Rough figures, taken from calculations and perturbed at random.

Property: (2+/+) thermodynamic transition level below the conduction band edge; system: the zirconium-tungsten pair (Zr_Hf–W_Hf) in monoclinic HfO2; approximate HSE06 value: about 2.5 eV.
As for a substitutional P impurity (Ge or Si site) at the Si0.5Ge0.5-on-Si(111) interface (at a coverage of 1.95 × 10¹⁴ atoms cm⁻²) (remark: the alloy is an ordered stand-in), the energy change on moving the impurity from the main interface site to a substitutional site in the silicon interior with approximate r²SCAN comes out at 0.0 eV.
Density functional theory with approximate r²SCAN+rVV10 puts the unrelaxed work of separation W_sep for 1L WSe2 on an Au(110) electrode at about 0.81 J/m².
For a vertical GeBi2Te4/BiTeCl heterostructure of monolayers (remark: unreliable, as it has next to no gap), the conduction band discontinuity ΔEc (positive if higher in GeBi2Te4) expected from approximate r²SCAN+rVV10 with HSE06 band edges is 0.8 eV.
Within approximate r²SCAN (VASP, relaxed, spin orbit: False), the electron barrier height shift for Sn in a void of the film (site 2, with 2 Ti and 7 Si as neighbours) at a contact of amorphous Ti0.50Si0.50 on Si, sample 25 comes to 0.10 eV.
Evaluating the E_seg per defect for a Mo Σ3(111) grain boundary with C at interstitial site 3 (2-fold supercell) with approximate r²SCAN gives -1.2 eV.
At the approximate HSE06 level, the metastable (3+/2+) thermodynamic transition level above the valence band edge for the hydrogen-sulfur pair (H_i–S_C) in 4H-SiC (P63mc) (remark: S_C–H_i(+3) is lower with its parts further apart) is about 0.90 eV.
For S substituting for As at the In0.5Al0.5As/In0.5Ga0.5As(001) heterointerface (at a coverage of 1.44 × 10¹⁴ atoms cm⁻²), approximate r²SCAN gives the energy change on moving the impurity from the interior of In0.5Ga0.5As to the interior of In0.5Al0.5As as 0.04 eV.
If you need the Schottky barrier to the valence band for 1L PtTe2 on a TaN(110) electrode (remark: the sheet didn't stay whole; this method failed a lab check: a barrier's change between two contacts, against spectra), approximate r²SCAN+rVV10 with HSE06 band edges gives 0.38 eV.
With exchange and correlation described by approximate r²SCAN, the upper limit of the migration energy for three-dimensional diffusion for diffusion of interstitial chromium in wurtzite GaN (P63mc, +3 charge state, unpaired electrons: 3) is 1.9 eV.
The conduction band discontinuity ΔEc (positive if higher in β-AlIn0.25Ga0.75O3) that approximate dielectric-dependent hybrid + SOC assigns to β-Al1.25In0.5Ga0.25O3/β-AlIn0.25Ga0.75O3 on a (−201) β-Ga2O3 substrate is -0.03 eV.
The entry for the oxygen-oxygen pair (O_N–O_N) in hexagonal BN records the approximate HSE06 pair binding energy (energy released on pairing) for neutral defects as 1.9 eV.
In the approximate HSE06 description of the tin-sulfur pair (Sn_Hf–S_O) in m-HfO2 (remark: a level of S_O–Sn_Hf may be missing), the pair binding energy (energy released on pairing) for neutral defects is 0.93 eV.
